Estimates from a network trained on simulations (not calculations)

We ran ML-r2SCAN on Ir2Zn6Ga (No. 12) and found that its plasma frequency is 5.15 eV.

When SrSc2Ni3 (P4/mmm) is calculated with ML-r2SCAN, the plasma frequency is 4.91 eV.

We ran ML-r2SCAN on BaPdNi2Sn4 (No. 166) and found that its plasma frequency is 4.49 eV.

We ran ML-r2SCAN+U on CuRhTeO6 (No. 15) and found that its plasma frequency is 0.86 eV.

When Pd8Ga2S (No. 12) is calculated with ML-r2SCAN, the plasma frequency is 3.85 eV.

When CaAu2In2 (No. 44) is calculated with ML-r2SCAN, the plasma frequency is 5.30 eV.

When Y10Ti2Ni4TePt2 (No. 65) is calculated with ML-r2SCAN, the plasma frequency is 1.82 eV.

When Sc2Rh2Ga3 (No. 123) is calculated with ML-r2SCAN, the plasma frequency is 3.90 eV.